Neural-network predictions for known or invented materials

Sr$_2$SnTe$_4$ (Ama2); ML-r2SCAN+rVV10 shifted to the HSE06 gap; birefringence in the long-wavelength limit: 0.127
Cs$_2$PuCl$_5$ (Pnma); ML-r2SCAN+U; volume magnetization μ$_{0M}$: 0.231 T
KGdSe$_2$ (R$\bar{3}$m); ML-r2SCAN+rVV10 shifted to the HSE06 gap; ideal solar cell efficiency for a 0.5 μm thick absorber with direct absorption only: 2.4 %
K$_{10}$O$_3$At$_4$ (I4/mmm); ML-r2SCAN+rVV10; conduction-band effective mass along c: 0.36 m0
Ba$_2$ZnSeO$_6$ (Fm$\bar{3}$m); ML-r2SCAN shifted to the HSE06 gap; 589 nm absorption coefficient due to k-conserving transitions: 0.2 per μm
Y$_2$Co$_4$Si$_3$P (P4mm); ML-r²SCAN; P(E$_F$): 14 %
Hf$_{32}$AlZn$_7$Sb$_8$C$_{16}$ (P$\bar{3}$m1); ML-r²SCAN; lowest plasmon energy: 18.2 eV
AgSi$_4$ (P2$_1$/c); ML-r2SCAN+rVV10; interband imaginary permittivity ε″ at 1.25 eV: 9.0